tetragonal As2 Mg1 Si1 [No. 122] | ML-r2SCAN, quasi-harmonic to first order | mean linear thermal expansion coefficient at 300 K from r2SCAN 4.9 10⁻⁶/K
rhombohedral Nd3 Y8 [No. 166], (112̄0) face | ML-r²SCAN | surface energy σ 1.01 J/m²
Ca2Bi2Se5 [P-3m1], Sb on Se's site, in the growth that favours it most | ML-r2SCAN+rVV10 with HSE06 band edges (remark: further charges may be stable) | defect formation energy at mid-gap 0.71 eV
La2MgAl2ZnO8 [P21], (30-4) surface | ML-r²SCAN | ionization energy 5.80 eV
monolayer BiOBr on TiC(100) | ML-r2SCAN+rVV10 with HSE06 band edges (remark: this method failed a lab check) | φBn -0.20 eV
a-Hf₀.₅₂Sr₀.₂₈Al₀.₂O₀.₆₄₈N₀.₆₄₈ | ML-r2SCAN+rVV10 (remark: a learned potential made the glass) | Young modulus 110 GPa
hexagonal Cd [No. 194], Cu in dilute solid solution | ML-r²SCAN | solution energy E_sol (elemental solute reference) 0.67 eV
rhombohedral Mg1 Nb4 O11 [No. 160], magnesium vacancy (V(Mg)) diffusion, ion charge: 2, path: the easiest | ML-r2SCAN on a learned potential's paths | activation barrier for hopping 1.74 eV
film of ZrRu₂ on Ge(110) | ML-r²SCAN | interfacial energy 0.25 J/m²
rhombohedral Se6 V1 [No. 166] | ML-r²SCAN | ΔHf -0.25 eV per atom
monolayer BiOBr on Ti(10-11) | ML-r2SCAN+rVV10 | unrelaxed work of adhesion 2.18 J/m²
MgBr₂(0001) on top of K₂SnCl₆(111) | ML-r2SCAN+rVV10 with HSE06 band edges | VBM of MgBr₂ relative to K₂SnCl₆ 0.02 eV
orthorhombic Ag1 Bi1 Pd1 S3 [No. 19] | ML-r²SCAN | effective mass (holes) 1.39 m_0
monoclinic F7 Li1 Ni3 [No. 4] | ML-r²SCAN (remark: without LO-TO splitting) | ω_max(Γ) 549 cm^-1
trigonal Ba1 I6 Sr2 [No. 162], (101̄1) face | ML-r²SCAN | ionization energy 6.63 eV
monoclinic B3 La1 O6 [No. 15], temperature: 300 | ML-r²SCAN | isotopically pure average lattice thermal conductivity at 300 K (r2SCAN, BTE) 5.8 W/(m·K)
orthorhombic K1 O6 Se2 Y1 [No. 62] | ML-r²SCAN | isotopically pure average lattice thermal conductivity at 300 K (r2SCAN, BTE) 1.04 W/(m·K)
film of NbB₂ on ZnS(001) | ML-r2SCAN with HSE06 band edges (remark: this method failed a lab check) | φBn 1.14 eV
amorphous ZrO2 on monolayer WS2 | ML-r2SCAN with hybrid band edges (remark: a learned potential made the glass; this method failed a lab check) | CBM of ZrO₂ relative to WS₂ 1.41 eV
tetragonal Cu1 Rh2 Ti3 [No. 123] | ML-r²SCAN | ΔHf -0.57 eV per atom
a-Nb₁₀Se₉₀ (at.%) | ML-r2SCAN+rVV10 (remark: a learned potential made the glass) | mass density (ρ) 4.32 g cm⁻³
cubic Cd1 Se1 [No. 216], (110) face | an ML model of the study of adsorption in HSE06 (starting from r2SCAN's structures) | HSE06 adsorption energy of O 2.69 eV
tetragonal In3 La2 O6 Ra1 Sn2 [No. 123] | ML-r2SCAN+rVV10 | Drude plasma energy ħΩ_p 3.19 eV
orthorhombic Ga1 Mn1 Ni3 [No. 38], (111) face | ML-PBEsol | surface energy σ 2.17 J/m²
Bi3Th9O4 [R32] | ML-r2SCAN+rVV10 | bulk modulus B 101 GPa
MgGeAs₂(100) deposited on Li₂CeP₂(0001) | ML-r2SCAN+rVV10 (remark: this method failed a lab check) | work of separation 0.87 J/m²
amorphous Al48Sr37Si15 oxide | ML-r²SCAN (remark: a learned potential made the glass) | predicted band gap Eg including band-tail states 3.97 eV
monoclinic Hf1 S5 Se1 Zr1 [No. 6], (001) face, from the bulk band edges | ML-r²SCAN | ionization energy 5.98 eV
orthorhombic Fe4 O9 Sr3 [No. 35], paired Sr-on-Fe and Fe-on-Sr antisites, charge: 0 | ML-r²SCAN | formation energy of a pair of neighbouring anti-site defects 2.81 eV
monoclinic Bi1 I1 O6 S1 [No. 14] | ML-r2SCAN+rVV10 | G-modulus 25.5 GPa
crystalline VN on amorphous ZrO2 with 7 O/nm² between them | ML-r²SCAN (remark: a learned potential made the glass; this method failed a lab check) | gate electrode EWF 4.77 eV
monoclinic Mo1 Na2 S9 Si2 Zn1 [No. 9], sulfur monovacancy (V(S)) | ML-DD-RSH-CAM (remark: further charges may be stable) | trap level Et − Ev (0/−) 2.66 eV